Estimates for ideal, clean interfaces

formula, theory, remark, work of separation [J/m²]
Al (001) bonded to KBr (110), ML-r2SCAN+rVV10, this method failed a lab check: a work of adhesion's change between two substrates, 0.3
Fm-3m Au(110) on P6/mmm TiB2(10-12), ML-r2SCAN+rVV10, -, 3.5